{"formula": "GaCrMo2O8", "sg": "Immm", "xc": "ML-r2SCAN+U and HSE06", "static dielectric constant": 24.2}
{"formula": "Sc4GeTe3", "sg": "P63/mmc", "xc": "ML-r2SCAN", "resistivity at 300 K [μΩ cm]": 41.8}
{"formula": "La0.63P0.21Si0.16O1.79 glass", "xc": "ML-r2SCAN", "remark": "a learned potential made the glass", "static dielectric constant": 16.6}
{"formula": "MgSe", "sg": "P63/mmc", "case": "Li on Mg's site", "xc": "an ML model of the study of a defect (r2SCAN+rVV10, against HSE06's band edges, with one trapped carrier's self-interaction removed)", "remark": "further charges may be stable", "defect's formation energy in mid-gap, under the growth that favours it [eV]": -0.30}
{"formula": "ZnGaAlAs2S", "sg": "P3m1", "case": "(10-15) surface", "xc": "ML-r2SCAN", "surface energy [J/m2]": 0.75}
{"formula": "I4/mmm In(110) on P-3m1 CaMg2As2(0001)", "xc": "ML-r2SCAN+rVV10", "remark": "this method failed a lab check", "work of separation [J/m²]": 0.76}
{"formula": "CaLaCuSe3", "sg": "Cmcm", "case": "(1 0 0) surface", "xc": "ML-r2SCAN", "surface energy [J/m2]": 0.59}
{"formula": "In0.25Ga0.75As0.4375P0.5625/In0.1875Ga0.8125As0.25P0.75 heterojunction on GaAs(001)", "xc": "ML-HSE06 with spin–orbit coupling", "remark": "this method failed a lab check", "hole barrier from the first layer into the second [eV]": 0.05}
{"formula": "ZrSi/CdTe (110) interface", "xc": "ML-r2SCAN", "interface energy [J/m²]": 0.73}
{"formula": "Co3Zn3C", "sg": "Fd-3m", "xc": "ML-r2SCAN", "bulk modulus [GPa]": 174}
{"formula": "ZnSb2O6 (100)/FeSe2 (010) interface, fit 2", "xc": "ML-r2SCAN+rVV10 with HSE06 band edges", "valence offset (film less substrate) [eV]": -2.43}
{"formula": "AuAgSn", "sg": "R-3m", "case": "(10-14) surface", "xc": "ML-r2SCAN", "work function [eV]": 4.39}
{"formula": "Ta0.81Si0.19O2.41 glass", "xc": "ML-r2SCAN with HSE06's shift", "remark": "a learned potential made the glass; this method failed a lab check", "predicted Tauc gap [eV]": 4.80}
{"formula": "Sb (0001) coating on Ta-terminated Ta2AlC (0001)", "xc": "ML-r2SCAN+rVV10", "remark": "this method failed a lab check", "work of separation [J/m²]": 2.11}
{"formula": "Hf2Si/N-terminated diamond (100) interface", "xc": "ML-r2SCAN", "interface energy [J/m²]": 1.99}
{"formula": "BiAsTe3", "sg": "P21/m", "xc": "ML-HSE06", "predicted band gap [eV]": 0.83}
{"formula": "NH4Zn2ClI4", "sg": "Pnma", "xc": "ML-HSE06", "predicted band gap [eV]": 4.18}
{"formula": "BaTaNbO6", "sg": "R3", "xc": "ML-r2SCAN", "mean linear thermal expansion at 300 K [ppm/K]": 7.3}
{"formula": "MnFe2GeO6", "sg": "R3", "case": "for T = 300 K", "xc": "ML-r2SCAN+U", "isotopically pure lattice thermal conductivity [W/(m K)]": 9.4}
{"formula": "ScZr2N3", "sg": "P-3m1", "case": "(10-12) surface", "xc": "ML-r2SCAN", "adsorption energy of H by r2SCAN [eV]": -0.27}
{"formula": "Fr2Mo2O7", "sg": "P-1", "case": "(0 0 1) surface, from the bulk band edges", "xc": "ML-r2SCAN", "ionization potential [eV]": 6.74}
{"formula": "iron in iridium at 500 K", "xc": "ML-r2SCAN", "free energy of segregation to grain boundaries [eV]": -0.17}
{"formula": "Ag3PSe4", "sg": "Pmn21", "case": "Br_Se defect", "xc": "ML-r2SCAN with HSE06 band edges", "remark": "further charges may be stable", "transition level above valence band (+1/0) [eV]": 0.71}
{"formula": "ZnIn2SiN4", "sg": "P-4", "xc": "ML-HSE06", "predicted band gap [eV]": 2.05}